Estimated by a model fitted to DFT

- Ir(111) on LiPb(11-20): ML-r²SCAN+rVV10 ideal work of separation 2.7 J/m²
- Ta2N(11-2-1) on HfSi2(001): ML-r²SCAN+rVV10 ideal work of separation 4.1 J/m²
- TmMg(100) on PdCu3(100): ML-r²SCAN+rVV10 ideal work of separation 3.6 J/m²
- FePt(001) on ScTe(10-10): ML-r²SCAN+rVV10 ideal work of separation 1.6 J/m²
- CuAl2(211) on BaNb7O9(001): ML-r²SCAN+rVV10 ideal work of separation 1.3 J/m²
- MnBi(10-10) on Ta(110): ML-r²SCAN+rVV10 ideal work of separation 2.4 J/m²
- Sc3InN(100) on SiO2(001) [P4_12_12]: ML-r²SCAN+rVV10 (remark: this method failed a lab check: work of separation) ideal work of separation 2.5 J/m²
- CoPt(001) on LaZn(110): ML-r²SCAN+rVV10 ideal work of separation 3.8 J/m²
- Zn(0001)–CeO2(111) interface: ML-r²SCAN+rVV10 (remark: this method failed a lab check: a work of adhesion's change between two substrates) ideal work of separation 1.1 J/m²
- P-43m Cu3VSe4(100) on I4mm BaSrTi2O6(110) [perovskite (100)]: ML-r²SCAN+rVV10 ideal work of separation 1 J/m²
- CoAl(110)–MoO2(100) interface: ML-r²SCAN+rVV10 (remark: this method has passed no lab check, and failed one on pairs that react) ideal work of separation 2.2 J/m²
- Fddd TiGe2(010) on Cmce Ga(100): ML-r²SCAN+rVV10 ideal work of separation 1.7 J/m²
- CuAlS2(110) on ZnSe2(110): ML-r²SCAN+rVV10 ideal work of separation 0.8 J/m²
- P63/mmc Ru(10-10) on P63/mmc Tm(0001): ML-r²SCAN+rVV10 ideal work of separation 4.7 J/m²
- Pbcn W2C(010) on P4/mmm FePd(101): ML-r²SCAN+rVV10 ideal work of separation 4 J/m²
- Fe4N(100) on ZnAs(100): ML-r²SCAN+rVV10 (remark: this method failed a lab check: work of separation) ideal work of separation 2.7 J/m²